ML estimates for materials that may not exist (not first-principles results).

At the ML-DFT (r2SCAN) level, Al3In2NiZn3 (space group P-62m, No. 189) shows a smallest principal Drude plasma energy ħω_p of 5.97 eV.
According to ML-r2SCAN shifted to the HSE06 gap, Pb8Bi2Ga2Tl4S19 (space group C2/m, No. 12) has an index of refraction n for 589 nm light of 3.65.
At the ML-r2SCAN+rVV10 level, Pt2Br9Cl3 (space group Pnma) shows a vibrational zero-point energy of 25.5 meV atom⁻¹.
At the ML-r2SCAN+rVV10 level, Tl2BaBr8 (space group C2/m) shows a predicted minimum direct band gap of 1.75 eV.
According to ML-DFT (r2SCAN), AlRhFeTi (space group F-43m, No. 216) (at 300 K) has a percent 4-phonon contribution to τ⁻¹ of heat-carrying phonons of 3.90.
According to ML-DFT (r2SCAN), TiVMg4 (space group I4/mcm) has a Weiss temperature of -290 K.
At the ML-r2SCAN+rVV10 level, Ir5CuZn6 (space group Cmmm) shows a ρ_0λ product of 11.0 ×10⁻¹⁶ Ω m².
According to ML-DFT (r2SCAN), IrCo3Sc2 (space group P63/mmc, No. 194) has an energy of cohesion of 5.39 eV atom⁻¹.
According to ML-DFT (r2SCAN), Al4TiN5 (space group I4/mmm) has a c_v at 298 K of 0.721 kJ/(kg K).
According to ML-DFT (r2SCAN), PdAu2Mg (space group P21/m, No. 11) has an imaginary dielectric function ε_2 (interband only) at 0.75 eV of 39.7.
At the ML-DFT (r2SCAN) level, Ga2IrNi (space group P4/mmm, No. 123) shows a longitudinal elastic wave velocity (v_l) of 4.79 km s⁻¹.
According to ML-DFT (r2SCAN), Ir4Cu2In6LaBa3 (space group I4/mmm, No. 139) has an ε_1 at 633 nm of -1.2.
At the ML-hybrid DFT (HSE06) level, Os2Si2TeSe (space group P21, No. 4) shows an electronic part of the polarisability (α_el) of 18.6 Å³ per formula unit.
At the ML-r2SCAN+rVV10 level, Bi2BeB2P4O13 (space group R-3, No. 148) shows a predicted a_V (lowest direct gap) of 0.16 eV.
According to ML-DFT (r2SCAN), Cr2SeO6 (space group P42/mnm, No. 136) has a spin-wave bandwidth of 60 meV.
According to ML-r2SCAN shifted to the HSE06 gap, Hf2SrO2Cl2 (space group R3c, No. 161) has a ν_d of 6.8.
At the ML-DFT (r2SCAN) level, LiHoS2 (space group P21/c) (at 300 K) shows a volumetric heat capacity at constant volume of 1.87 MJ/(m³ K).
At the ML-DD-RSH-CAM level, Zr on Bi's site in Bi3Al5O12 (space group Ia-3d) (remark: further charges may be stable) shows a (0/−1) thermodynamic transition level below the conduction band edge of 0.78 eV.
According to ML-HSE06 + spin-orbit coupling, the interface of CdS1−xSex (x = 0.125) with Hg0.1875Cd0.125Mg0.6875Se, pseudomorphic on In0.6875Al0.3125Sb(001) has a predicted bandgap of CdS0.875Se0.125 of 1.07 eV.
At the ML-r2SCAN+U shifted to the HSE06 gap level, silver ferrite (AgFeO2) (space group C2/c, No. 15) shows an index of refraction n for 589 nm light of 2.71.
At the ML-DFT (r2SCAN) level, Na2Ge (space group Pmc21) shows an ε_1 at 633 nm of 6.4.
At the ML-DFT (r2SCAN) level, Ti2Cu3La (space group Cmmm, No. 65) shows a smallest principal Drude plasma energy ħω_p of 2.31 eV.
At the ML-DFT (r2SCAN) level, RuMgSi (space group I4mm, No. 107) shows a vibrational contribution to the free energy at 1000 K of -272 meV atom⁻¹.
According to ML-DFT (r2SCAN), Tb6MnI12 (space group R-3) (remark: 4f moments left out) has a magnetization M of 0.001 μB per atom.
At the ML-DFT (r2SCAN) level, Pt2Sc5Sb (space group I4/mcm, No. 140) shows a C_abs/V of a small sphere in water (700–1350 nm) of 6.35 μm²/μm³.
At the ML-r2SCAN+U shifted to the HSE06 gap level, CsMoO8P2 (space group P21/c, No. 14) shows a static index of refraction (electronic only) of 1.73.
At the ML-r2SCAN+rVV10 level, NbTlLiCl6 (space group P-31c, No. 163) shows a predicted dE_g/d ln V of 0.81 eV.
At the ML-r2SCAN+rVV10 level, AuSn4(001) on top of BaSe(100) shows an interface dipole potential step ΔV of 1.29 eV.
According to ML-DFT (r2SCAN), Rh3PtSi2 (space group P4mm) has an imaginary permittivity ε″ at 633 nm of 18.2.
According to ML-r2SCAN with HSE06 band edges, an Yb atom occupying a Mg lattice site in magnesium silicon nitride (MgSiN2) (space group Pna21, No. 33) (in the growth that favours it most) (remark: further charges may be stable) has a formation energy (charge +2, Fermi level at VBM) of -1.18 eV.
According to ML-DFT (r2SCAN), SnRh3Y4 (space group P4/mmm, No. 123) has an imaginary dielectric function ε_2 (interband only) at 5 eV of 9.5.
At the ML-r2SCAN + spin-orbit coupling level, Zr3ScCdF17 (space group R-3c) shows a spin-splitting energy ΔE (CB) of 0.0 meV.